Machine-learning estimates, not calculations

According to ML-estimated HSE06, Ca substituting for Al directly beside substitutional La on the Al site in w-AlN has a binding energy (positive if they attract) (between neutral defects) of 0.2 eV.
According to estimated HSE06, one Mg atom in place of a host Ge atom directly beside Sn occupying one Ge site in diamond-cubic Ge in Fd-3m has a binding energy at E_F = the conduction band's bottom of -0.1 eV.
According to ML-estimated HSE06, B substituting for Hf with Li at an interstitial site as its nearest neighbour in monoclinic HfO2 in P21/c has an energy released by the reaction B_Hf(-2) + Li_i(+1) → B_Hf–Li_i(-1) of 1.9 eV.
At the ML-estimated HSE06 level, substitutional Ti on the Ga site with substitutional As on the In site as its nearest neighbour in crystalline InGaZnO4, with Ga and Zn ordered in rows shows an energy gain upon As_In(0) + Ti_Ga(+1) → As_In–Ti_Ga(+1) of 0.17 eV.
According to ML-predicted HSE06, C on O's site next to Ti on Al's site in θ-Al2O3 has a binding energy (positive if they attract) (between neutral defects) of 1.32 eV.
At the ML-predicted HSE06 level, substitutional niobium on the gallium sublattice paired with a vacant nitrogen site in wurtzite GaN in P63mc shows a neutral-state association energy of 1.87 eV.
At the surrogate HSE06 level, a Mo dopant on a Ti site neighboring vanadium at an interstitial site in anatase titanium dioxide in I41/amd, tetragonal shows a binding energy (positive if they attract) (between neutral defects) of 0.37 eV.
At the ML-predicted HSE06 level, a Sb_Hf substitution next to a vacant oxygen site in HfZrO4 in Pc (an ordered alloy) shows a fixed-charge binding energy for Sb_Hf(+1) + v_O(0) → Sb_Hf–v_O(+1) of 1.63 eV.
According to ML-predicted HSE06, Fe on Zr's site next to interstitial Cu in monoclinic ZrO2 has a fixed-charge binding energy for Fe_Zr(+1) + Cu_i(+3) → Fe_Zr–Cu_i(+4) of -0.22 eV.
At the ML-predicted HSE06 level, a single Al atom replacing Sn as a nearest neighbour of Ni at an interstitial site in rutile SnO2 in P42/mnm shows a Fermi-level-dependent binding energy at mid-gap of 1.56 eV.
At the ML-predicted HSE06 level, the Cl_O-Re_Zn pair in wurtzite ZnO in P63mc shows a neutral-state association energy of -0.78 eV.
According to estimated HSE06, the Mg_B-Mo_B complex in hexagonal BN has a binding energy (positive if they attract) (between neutral defects) of 3.15 eV.